Values estimated by a neural network for materials that may not exist.

When an Al0.125Ga0.875As/In0.0625Al0.9375As0.4375Sb0.5625 heterostructure on InP(001) is calculated with ML-HSE06+SOC (remark: this method failed a lab check), the valence band step from In0.0625Al0.9375As0.4375Sb0.5625 to Al0.125Ga0.875As is 0.0 eV.